# Surrogate-model predictions for possibly hypothetical materials (not first-principles results)

[ML-r2SCAN] YIr3B2 (space group P6/mmm, hexagonal): predicted band gap = 0.00 eV
[an ML model of the study of adsorption in HSE06 (starting from r2SCAN's structures)] CaSn8Cu22Pd(001) surface (space group P4/mmm, tetragonal): adsorption energy of O by HSE06 = 0.49 eV
[ML-r2SCAN+rVV10] C3H9Cl3GaOP (space group Cc, monoclinic): energy of formation = -0.63 eV per atom
[ML-r2SCAN] Ni3Ba (space group Pm-3m), Ni and Ba on each other's sites, charge: 0: energy to exchange two nearby atoms = 3.38 eV
[ML-r2SCAN] cobalt-tin-aluminum amorphous alloy (74 at.% Co, 19 at.% Sn and 7 at.% Al) (remark: a learned potential made the glass): density = 8.42 g/cm³
[ML-r2SCAN+U] LaFe10B3O21 (space group Im-3, cubic): hole mass = 2.69 m_e
[ML-r2SCAN+rVV10] tantalum dioxide(011) surface (space group Pbca, orthorhombic): surface energy = 1.61 J/m²
[ML-r2SCAN] Fe5Cu4 (space group I4/mmm, tetragonal), Fe and Cu on each other's sites, charge: 0: energy to exchange two nearby atoms = 0.00 eV